Compound	Symmetry	Theory	Spin-splitting strength α in the conduction band [eV Å]
BaIn2ZnO5	I4/mcm	ML-r²SCAN with spin–orbit coupling	0.0000
K2ThMo3O12	Pc	ML-r²SCAN with spin–orbit coupling	0.0859
BaCu2Ga2Te6	P-1	ML-r²SCAN with spin–orbit coupling	0.0000
plutonium(IV) bromide	P2_1/c	ML-r²SCAN with spin–orbit coupling	0.0000
Sc2LiGaTe5	Cmc2_1	ML-r²SCAN with spin–orbit coupling	0.2984
Hf8Mo4As7PO48	P-1	ML-r²SCAN with spin–orbit coupling	0.0000
BaHfGeO5	C2/c	ML-r²SCAN with spin–orbit coupling	0.0000
nickel(III) phosphate	P2_12_12_1	ML-r²SCAN with spin–orbit coupling	0.0567
GeOSe	P2_1/c	ML-r²SCAN with spin–orbit coupling	0.0000
AlGa3F12	P1	ML-r²SCAN with spin–orbit coupling	0.0608
Cd2Nb2O7	Imma	ML-r²SCAN with spin–orbit coupling	0.0000
vanadium(V) fluoride	P2_12_12_1	ML-r²SCAN with spin–orbit coupling	0.0533
BiSb3Se6	Pmc2_1	ML-r²SCAN with spin–orbit coupling	0.7267
BiYIn2Te6	P21/m	ML-r²SCAN with spin–orbit coupling	0.0000
CsLiRbI3	P2_1/m	ML-r²SCAN with spin–orbit coupling	0.0000
RbBaYCl6	P-31c	ML-r²SCAN with spin–orbit coupling	0.0000